A fitted model's guesses:

orthorhombic La3TaO7(110)/trigonal SiO2(10-11) interface, coincidence cell 3 | ML-r2SCAN+rVV10 (remark: this method failed a lab check) | work of separation 2.60 J/m²
rhombohedral Bi(0001)/cubic YPt2(111) interface | ML-r2SCAN+rVV10 (remark: this method failed a lab check) | work of separation 1.78 J/m²
Pmn21 WTe2(001) on Fm-3m PtIn2(111), fit 2 | ML-r2SCAN+rVV10 (remark: this method failed a lab check) | work of separation 0.56 J/m²
cubic Cr(110)/cubic TaC(100) interface | ML-r2SCAN+rVV10 (remark: this method failed a lab check) | work of separation 3.35 J/m²
rhombohedral PdCoO2(0001)/cubic AcH2(110) interface | ML-r2SCAN+rVV10 (remark: this method failed a lab check) | work of separation 3.79 J/m²
orthorhombic PtSi(011)/hexagonal AlN(10-10) interface | ML-r2SCAN+rVV10 (remark: this method failed a lab check) | work of separation 2.34 J/m²
cubic Rh(110)/tetragonal Sr2ZnN2(110) interface | ML-r2SCAN+rVV10 (remark: this method failed a lab check) | work of separation 2.36 J/m²
hexagonal Re(0001)/orthorhombic Pd3Te2(021) interface | ML-r2SCAN+rVV10 (remark: this method failed a lab check) | work of separation 3.02 J/m²
Fd-3m LaPt2(110) on P21/m Pt6Si5(001) | ML-r2SCAN+rVV10 (remark: this method failed a lab check) | work of separation 3.45 J/m²
cubic LiGa(111)/cubic Fe(110) interface, coincidence cell 2 | ML-r2SCAN+rVV10 (remark: this method failed a lab check) | work of separation 2.28 J/m²
rhombohedral BiAlO3(11-20)/InSe(0001) (P-6m2) interface | ML-r2SCAN+rVV10 (remark: this method failed a lab check) | work of separation 0.26 J/m²
R-3m CuRhO2(10-14) on Ccce AuSn4(110) | ML-r2SCAN+rVV10 (remark: this method failed a lab check) | work of separation 1.87 J/m²
hexagonal Yb3Si5(10-10)/trigonal SrMg2Bi2(0001) interface | ML-r2SCAN+rVV10 (remark: this method failed a lab check) | work of separation 1.15 J/m²
P4/nmm PrOI(001) on P63/mmc Er(0001) | ML-r2SCAN+rVV10 (remark: this method failed a lab check) | work of separation 0.74 J/m²
orthorhombic K2Se3(010)/cubic BaSnO3(110) interface | ML-r2SCAN+rVV10 (remark: this method failed a lab check) | work of separation 0.79 J/m²
trigonal MgCl2(0001)/cubic LaSe(100) interface | ML-r2SCAN+rVV10 (remark: this method failed a lab check) | work of separation 0.34 J/m²
tetragonal BaSrTi2O6(110) [perovskite (100)]/hexagonal MoTe2(0001) interface | ML-r2SCAN+rVV10 (remark: this method failed a lab check) | work of separation 0.48 J/m²
cubic Au(111)/tetragonal Ba2SnO4(001) interface | ML-r2SCAN+rVV10 (remark: this method failed a lab check) | work of separation 0.71 J/m²
Cmcm FeAl6(111) on Pbca PdS2(001) | ML-r2SCAN+rVV10 (remark: this method failed a lab check) | work of separation 1.33 J/m²
Pnma CaH2(001) on P-3m1 TiS2(0001) | ML-r2SCAN+rVV10 (remark: this method failed a lab check) | work of separation 0.58 J/m²
cubic CdTe(110)/tetragonal Ag2BaGeS4(100) interface | ML-r2SCAN+rVV10 (remark: this method failed a lab check) | work of separation 0.45 J/m²
tetragonal InGaP2(100) [zincblende (110)]/cubic ZrRu(110) interface, coincidence cell 2 | ML-r2SCAN+rVV10 (remark: this method failed a lab check) | work of separation 2.88 J/m²
tetragonal VNi3(001)/cubic NiSi2(110) interface | ML-r2SCAN+rVV10 (remark: this method failed a lab check) | work of separation 4.48 J/m²
cubic ThP(100)/tetragonal Mo2N(001) interface | ML-r2SCAN+rVV10 (remark: this method failed a lab check) | work of separation 2.39 J/m²